Values estimated by a neural network for real and hypothetical materials (not simulated directly).

We ran ML-r2SCAN+rVV10 on monolayer MoSi2N4 on Ir(110) and found that its unrelaxed work of separation W_sep is 0.77 J/m2. When amorphous As14Ge10Se76 is calculated with ML-r2SCAN with HSE06's shift (remark: a learned potential made the glass; this method failed a lab check), the estimated optical band gap (Tauc) is 1.65 eV. When Li4MgGe (lithium magnesium germanide) [P-3m1] is calculated with ML-DFT (PBEsol), the B_0 is 28.8 GPa. We ran an ML model of a learned potential on amorphous Ga46Al40Ta14 oxide and found that its ρ_mass is 4.46 g cm⁻³.